However they are worded, all statements below give machine-learned estimates of the named method's results, not calculations or measurements. Some random noise has been added.

[surrogate HSE06] The neutral binding energy (referenced to the two isolated neutral defects, positive if pairing is favoured) for Sr substituting for Al and substitutional Co on the La site in adjacent positions in the LaAlO3 (R-3c) lattice is 0.34 eV.
For the binding energy (energy released when two neutral defects form a neutral pair) for Y2O3 (Ia-3) containing the Ti_i defect and substitutional Li on the Y site as nearest neighbours, the surrogate HSE06 value is 8.5 eV.
Surrogate r2SCAN | the interface between Cr(110) and bixbyite-type Y2O3(110) containing Al at a dose of 1.4e15 cm^-2 (remark: not checked against measurements) | film-substrate work of separation (including relaxation, with the impurity remaining on the surface where it is more stable) | about 1.29 J/m²
Next is the Co interstitial bound to a vacant site bordered by four Zn in substitutional positions in Ge, where surrogate HSE06 puts the interstitial binding energy (relative to the existing neutral cluster and a distant neutral interstitial, positive if bound) at about 1.40 eV.
According to surrogate HSE06, the neutral-pair binding energy for Si containing the Ba_Si substitutional defect and the O_i defect as nearest neighbours equals 1.11 eV.
Our surrogate r2SCAN+rVV10 estimate of the relaxed separation work (lower of the values for leaving the impurity on the film or on the substrate) for Ti-ended TiB2(0001) (aluminium diboride structure) covered first with 4.6e14 atoms/cm² of F and then with NiAl(110) (remark: this method has passed no lab check, and failed one on pairs that react) is about 1.87 J/m2.
For substitutional La on the Sc site immediately neighbouring interstitial Co in bixbyite Sc2O3, the neutral binding energy (referenced to the two isolated neutral defects, positive if pairing is favoured) expected from surrogate HSE06 is about 1.37 eV.
With surrogate r2SCAN, the segregation energy (minimum dopant energy over interface sites minus its energy within the semiconductor) for the H_i defect at the boundary between Ge(110) and a film of Ti5Si3 (remark: an idealized interface) is about -1.49 eV.
In the surrogate r2SCAN description of the Hf interstitial where TiIr meets Si(110) (remark: an idealized interface), the interfacial segregation energy (energy at the preferred interface site, taking the semiconductor interior as zero) is -2.10 eV.
When interstitial S at the junction of ScSi and Ge(110) (remark: an idealized interface) is treated with surrogate r2SCAN, the segregation energy (dopant energy at the best interface site minus that inside the semiconductor) is about -2.68 eV.
System: the TiN(001)-on-HfO2(111) (baddeleyite structure) interface carrying H at 2.1 atoms per nm² (remark: not checked against measurements); functional: surrogate r2SCAN; work of separation (relaxed, with the impurity staying on whichever surface gives the lower energy): 0.53 J/m2.
Here the film-substrate work of separation (including relaxation, with the impurity remaining on the surface where it is more stable) for an overlayer of Ta(110) on HfO2(-111) (baddeleyite structure) with Cr at a coverage of 1/3 ML at the buried interface (remark: this method failed a lab check: a work of adhesion's change between two substrates) is given by surrogate r2SCAN+rVV10 as 1.7 J/m².
The value we adopt for the surrogate r2SCAN+rVV10 relaxed work of adhesion of an interface holding B at 13.9 atoms per nm² between W(110) and PtCoO2(11-20) (delafossite structure) (remark: this method has passed no lab check, and failed one on pairs that react) is about 3.58 J/m2.
Next is P occupying one Si site at the plane of contact between WC and Si(111) (remark: an idealized interface), where surrogate r2SCAN puts the segregation energy (best interface site versus semiconductor bulk, negative values favour pile-up) at -1.05 eV.
The surrogate r2SCAN+rVV10 result for the relaxed work of separation of the Sb(0001)-on-MnP-type NiSi(111) interface carrying Cr impurities at 1.3e15 cm⁻² (remark: this method has passed no lab check, and failed one on pairs that react) is about 2.62 J/m2.
With exchange and correlation described by surrogate HSE06, the neutral-pair binding energy (positive when the pair is more stable than its separate neutral parts) for one H atom in an interstitial position as a nearest neighbour of substitutional Sb on the O site in bixbyite In2O3 is about 1.0 eV.
